Machine-learning estimates, not calculations

film of trigonal TiTe2(0001) on cubic NbIr3(110) by estimated r2SCAN+rVV10 -> work of separation 2.1 J/m²
film of cubic Au(111) on tetragonal Bi2O2Se(101) by estimated r2SCAN+rVV10 (remark: this method failed a lab check: work of separation) -> work of separation 0.7 J/m²
I-42d AgGaSe2(101) on P63mc CdS(10-10) by estimated r2SCAN+rVV10 -> work of separation 0.4 J/m²
film of cubic ThSe(100) on cubic BaSnO3(100) by estimated r2SCAN+rVV10 (remark: this method failed a lab check: work of separation) -> work of separation 4.1 J/m²
film of tetragonal Ir3Si(001) on rhombohedral Bi2GeTe4(0001) by estimated r2SCAN+rVV10 (remark: this method failed a lab check: work of separation) -> work of separation 1.7 J/m²
Cmcm TlI(001) on C2/m CuNbO3(110) by estimated r2SCAN+rVV10 -> work of separation 0.6 J/m²
film of monoclinic TaAs2(20-1) on cubic LiI(100) by estimated r2SCAN+rVV10 (remark: this method failed a lab check: work of separation) -> work of separation 0.3 J/m²
I4/mmm Pt2Si(101) on Fm-3m Na2Te(110) by estimated r2SCAN+rVV10 (remark: this method failed a lab check: work of separation) -> work of separation 1.1 J/m²
film of trigonal Ba5Nb4O15(0001) on orthorhombic K2SO4(100) by estimated r2SCAN+rVV10 -> work of separation 0.7 J/m²
film of cubic SrTl(100) on orthorhombic Ag3Sn(100) by estimated r2SCAN+rVV10 -> work of separation 1.6 J/m²
film of cubic ErMg(110) on cubic Ir(110) by estimated r2SCAN+rVV10 -> work of separation 4.9 J/m²
film of orthorhombic TiSi(001) on tetragonal HgCdTe2(100) [zincblende (110)] by estimated r2SCAN+rVV10 (remark: this method failed a lab check: work of separation) -> work of separation 1.3 J/m²